Estimates, from a fitted model

For each compound: ML-estimated highest phonon frequency [cm⁻¹]; ML-estimated Young modulus [GPa]
Ag1 Co1 O8 Se2: 940 58
NbTl3O8: 780 120
Ni4 O20 P3 Si2 Tb3: 1200 170
As2 Na4 Zn1: 310 30
As1 In3 P2 (space group F-43m): 320 80
I6 Na3 Tm1: 180 17
SrO0.98S0.02: 270 140
Ba0.2Fe0.74Ni0.25O6Sr1.8Te0.9: 750 160
Cl3 Cu3 F24 P1 Sr6: 770 52
F: 1100 9
Y2Si4GeN6: 930 230
Cu2 Ge1 Mn1 Te4: 240 51
Al3 N4 O12 Y1: 1400 80
S4 Sm1 Ta1: 400 77
NaYb(WO4)2: 940 140
Ag3 Li1 O6 Pb2: 630 57
Sr2Fe0.74Ni0.25Te0.72Ir0.18O6: 760 150
Ba2 Fe1 O5 Sc1: 720 130
Ca1 Ge1 O4 Sr1: 800 120
Cu1 O3 Pb1: 630 75
Si1 Zn2: 260 130
BeAl1.9917La0.002Cr0.0047Fe0.0016O4: 900 390
Zr0.84Lu0.16O1.9259: 780 220
Al1 Cd2 N4 P1: 1000 210
Rb2PtBr6: 240 18
Sc6VN2: 490 150
Cs0.9Rb0.1Ag0.9Cl3: 280 21
AgLaV1.88Sn0.12Se6: 310 57
Eu0.01Sm0.99H1.96O0.02: 1100 110
Co1 Gd1 O3: 670 240
Au1 S1: 350 36
MoSi1.8Ge0.2: 440 390